Estimated by a model fitted to DFT

1. tetragonal Ta3B2(110)/monoclinic TaAs2(10-1): estimated r2SCAN+rVV10 work of separation 3.99 J/m²
2. cubic Laves phase YNi2(110)/orthorhombic Ru2Si(010): estimated r2SCAN+rVV10 work of separation 4.14 J/m²
3. Fm-3m TiN(100) on I4/mmm TiGa3(001): estimated r2SCAN+rVV10 work of separation 1.78 J/m²
4. tetragonal LuVO4(110)/tetragonal RbAlF4(100): estimated r2SCAN+rVV10 work of separation 0.95 J/m²
5. AuCu3-type TmIn3(110)/orthorhombic BaPd(010): estimated r2SCAN+rVV10 work of separation 1.45 J/m²
6. hexagonal Tc(0001)/cubic Ni3Ge(100): estimated r2SCAN+rVV10 work of separation 5.28 J/m²
7. MoSi2-type TaNi2(001)/α-Pt2Si(100): estimated r2SCAN+rVV10 work of separation 3.87 J/m²
8. trirutile ZnSb2O6(100)/zircon-type ZrSiO4(110): estimated r2SCAN+rVV10 work of separation 1.81 J/m²
9. interface between Os(0001) and α-cristobalite-structured SiO2(001): estimated r2SCAN+rVV10 (remark: this method failed a lab check: a work of adhesion's change between two substrates) work of separation 2.03 J/m²
10. hexagonal TaSi2(10-11)/orthorhombic GeSe(100): estimated r2SCAN+rVV10 (remark: this method failed a lab check: work of separation) work of separation 1.06 J/m²
11. CsCl-type PrCd(111)/cubic AuZn(110): estimated r2SCAN+rVV10 work of separation 2.2 J/m²
12. orthorhombic Pt2Ge3(100)/chalcopyrite MgGeP2(110): estimated r2SCAN+rVV10 (remark: this method failed a lab check: work of separation) work of separation 1.69 J/m²